{"compound": "PrTa2Si2B", "space_group": "No. 123", "method": "ML-GGA-PBEsol", "room-temperature resistivity [μΩ·cm]": 34.5}
{"compound": "Mn6Co4H5", "space_group": "C222", "method": "ML-r²SCAN", "room-temperature resistivity [μΩ·cm]": 42.1}
{"compound": "CoNbS2", "space_group": "No. 62", "method": "ML-r²SCAN", "room-temperature resistivity [μΩ·cm]": 121}
{"compound": "antiperovskite Ce3InN", "method": "ML-r²SCAN", "room-temperature resistivity [μΩ·cm]": 45.7}
{"compound": "NiPt4Te8", "space_group": "No. 156", "method": "ML-GGA-PBEsol", "room-temperature resistivity [μΩ·cm]": 28.9}
{"compound": "Hf2Zr2Sb3C", "space_group": "No. 4", "method": "ML-r²SCAN", "room-temperature resistivity [μΩ·cm]": 67}
{"compound": "MgMo2", "space_group": "I41/amd", "method": "ML-r²SCAN", "room-temperature resistivity [μΩ·cm]": 28.7}
{"compound": "Y3MgIr2", "space_group": "No. 123", "method": "ML-r²SCAN", "room-temperature resistivity [μΩ·cm]": 18.7}
{"compound": "Hf5Zr17O5", "space_group": "No. 1", "method": "ML-r²SCAN", "room-temperature resistivity [μΩ·cm]": 118}
{"compound": "Sc5Pd2", "space_group": "C2/c", "method": "ML-r²SCAN", "room-temperature resistivity [μΩ·cm]": 205}
{"compound": "Y5Sc9Zn6B7", "space_group": "No. 107", "method": "ML-r²SCAN", "room-temperature resistivity [μΩ·cm]": 117}
{"compound": "ScSb", "space_group": "Fm-3m", "method": "ML-PBEsol with spin–orbit coupling", "room-temperature resistivity [μΩ·cm]": 17.1}
{"compound": "Ca2Rh2Be", "space_group": "No. 71", "method": "ML-r²SCAN", "room-temperature resistivity [μΩ·cm]": 10.5}
{"compound": "U3Ni13B2", "space_group": "No. 191", "method": "ML-r²SCAN", "room-temperature resistivity [μΩ·cm]": 53}
{"compound": "LaCuP", "space_group": "P-3m1", "method": "ML-PBEsol with spin–orbit coupling", "room-temperature resistivity [μΩ·cm]": 57}
{"compound": "SmAg2Cu2", "space_group": "No. 139", "method": "ML-r²SCAN", "room-temperature resistivity [μΩ·cm]": 13.6}
{"compound": "NiGa9", "space_group": "No. 123", "method": "ML-r²SCAN", "room-temperature resistivity [μΩ·cm]": 12.9}
{"compound": "TlHf3S6", "space_group": "No. 164", "method": "ML-r²SCAN", "room-temperature resistivity [μΩ·cm]": 129}
{"compound": "Ca8La", "space_group": "No. 139", "method": "ML-r²SCAN", "room-temperature resistivity [μΩ·cm]": 46.1}
{"compound": "Hf3CdB4", "space_group": "P-6m2", "method": "ML-GGA-PBEsol", "room-temperature resistivity [μΩ·cm]": 15.4}
{"compound": "Nb8Pb4Se3O11", "space_group": "No. 221", "method": "ML-GGA-PBEsol", "room-temperature resistivity [μΩ·cm]": 76}
{"compound": "Zr2SnC", "space_group": "No. 194", "method": "ML-PBEsol with spin–orbit coupling", "room-temperature resistivity [μΩ·cm]": 16.2}
{"compound": "DyPd7Au4", "space_group": "No. 2", "method": "ML-r²SCAN", "room-temperature resistivity [μΩ·cm]": 9.4}
{"compound": "BaMg5In2", "space_group": "No. 71", "method": "ML-r²SCAN", "room-temperature resistivity [μΩ·cm]": 23.2}